Machine-learning estimates for known or invented materials (not first-principles results):

Formula, Space group, Theory, Remark, Estimated band gap [eV]
Be₃Cs₄O₅, C2/c, ML-hybrid DFT (HSE06), -, 4.58
Cl₃KLi₂Si₂Sr₄, R-3m, ML-HSEsol, -, 0.70
Cu₂MgSi₂, P-3m1, ML-GW (G0W0@HSE06), -, 0.10
MnPa₄Se₁₀, I4/m, ML-hybrid DFT (HSE06), -, 0.03
Cl₃In₄S₃, P-31m, an ML model of an optimally tuned hybrid with spin-orbit coupling, -, 3.06
As₂Ca₂CsRb, P3m1, ML-HSEsol, -, 1.83
Cu₃S₄Te, I-42m, ML-GW (G0W0@r2SCAN), -, 0.21
Cd₄SiSn, P4/mmm, ML-hybrid DFT (HSE06), -, 0.00
Tl3ThF7, Pna21, ML-hybrid DFT (HSE06), -, 4.68
As₃Cd₂PSi₂, C2, ML-DD-RSH-CAM with spin-orbit coupling, -, 1.69
Cr₂In₄O₂₇Pb₆Si₆, P-1, ML-hybrid DFT (HSE06), -, 2.80
IrRh₂Y, R-3m, ML-hybrid DFT (HSE06), -, 0.00
AsCd₂Sb, P2₁/c, ML-hybrid DFT (HSE06), -, 0.40
Ac₃Bi₂FrS₄Te, P-1, ML-hybrid DFT (HSE06), -, 0.90
CdMg₃₁STe₃₁, Cm, ML-HSEsol, -, 2.95
Cd3SeS2, Cmc21, ML-hybrid DFT (HSE06), -, 1.99
Nd₄O₁₀Ti₃, P2₁/c, ML-hybrid DFT (HSE06), 4f levels left out, 1.22
Ca₃O₉RhScW, R-3, ML-hybrid DFT (HSE06), -, 3.00
Nb₂O₂₁Sb₄Zr₃, Cm, ML-hybrid DFT (HSE06), -, 3.85
Ti12GeMo2O32, Fmmm, ML-hybrid DFT (HSE06), -, 2.77
ErH₃O₁₂S₃, P2₁/c, an ML model of an optimally tuned hybrid with spin-orbit coupling, 4f levels left out, 10.40
Cu₃Sn₂Zr, C2/m, ML-hybrid DFT (HSE06), -, 0.00
Gd4CuO7, C2/m, ML-hybrid DFT (HSE06), -, 2.83
LaY2Cu3Se3S3, Pmc21, ML-hybrid DFT (HSE06), -, 2.00